Estimates from a network trained on simulations for known or invented materials (not simulated directly).

formula, space group, case, method, remark, result
cubic FeCo (110) contact on cubic PbSe (111), -, -, ML-r2SCAN+rVV10 with HSE06 band edges, this method failed a lab check, Schottky barrier height for electrons -0.3 eV
TlSr2ScO5, "Ima2, no. 46", "paired Sc-on-Tl and Tl-on-Sc antisites, charge: 0", ML-r2SCAN+U, -, close anti-site pair energy 0.3 eV
AlHf8Si4Te8 (01-18), "R3m, no. 160", -, an ML model of the study of adsorption in HSE06 (starting from r2SCAN's structures), -, adsorption energy E_ads of COOH calculated with the HSE06 hybrid functional -1.4 eV
Ba2MgWO6, Fm-3m, Nd on Ba's site, ML-HSE06, further charges may be stable; 4f levels left out, (+1/0) charge transition level above the VBM 3.8 eV
Cs2Ga2As3, "P2_1/c, no. 14", -, ML-r2SCAN+rVV10, -, heat of formation -0.6 eV per atom
TlAs2F11, P21/c, -, ML-r2SCAN, -, average electron effective mass 1.4 m0
Sr2ZrO4, "Pbam, no. 55", "neutral Sr vacancy defect (Vac_Sr), strontium chemical potential at its upper limit", ML-r2SCAN, -, E_f 8.9 eV
CdZn2(PO4)2 (2 -1 1), "P-1, no. 2", from the bulk band edges, ML-r2SCAN, -, ionization potential 7.8 eV
BaGeP2, I-42d, In on Ge's site, "an ML model of the study of a defect (r2SCAN, against HSE06's band edges)", further charges may be stable, mid-gap defect formation energy in the most favourable chemical-potential limit 0.5 eV
Ba3Ca7Zr4Ga3Si2, "I4/mmm, no. 139", -, ML-r2SCAN, -, heat of formation -0.3 eV per atom
CuIn2PS2 (3 3 2), "I-4m2, no. 119", -, ML-RPBE, -, DFT-RPBE OH adsorption energy 0.2 eV
CsCl-type PrHg (110) contact on cubic ZnAl2O4 (110), -, -, ML-r2SCAN+rVV10 with HSE06 band edges, this method failed a lab check; 4f levels left out, Schottky barrier height for electrons 1.9 eV
BaMnSbF7, "C2/c, no. 15", -, ML-r2SCAN+U, -, incompressibility 48 GPa
AgIrO(IO4), "Pnna, no. 52", -, ML-HSE06+D3, -, estimated energy band gap 0.5 eV
K2Ba6CuTa3Nb6O30, P2/m, -, ML-r2SCAN, -, ε(0) 76
Y3NpO4(OH)2, Fdd2, -, ML-r2SCAN, -, effective mass of a hole (m*_h) 21 m0
Tb5NdCo2NiSb3, P4/nmm, -, ML-r2SCAN, -, incompressibility 75 GPa
ScP2Ge, "C2, no. 5", -, ML-PBEsol, -, heat of formation -0.7 eV per atom
Li3VS4, Pm, -, ML-r2SCAN+rVV10, -, incompressibility 27 GPa
Al9Sb6Se67Te18 glass, -, -, ML-r2SCAN+rVV10, a learned potential made the glass, density (d) 4.7 g/cm³
HgInCl4 (0 0 1), "P-1, no. 2", -, ML-r2SCAN+rVV10, -, ionization potential 7.5 eV
CdMgGe2P4, "I-4, no. 82", -, ML-r2SCANh, -, ε_∞ 9
amorphous Y0.8Ge0.2O1.16N0.29 on 4H-SiC, -, -, ML-r2SCAN with hybrid band edges, a learned potential made the glass; this method failed a lab check, electron injection barrier 0.0 eV
K2ReI5Br, "I4mm, no. 107", -, ML-r2SCAN+rVV10, -, estimated energy band gap 1.3 eV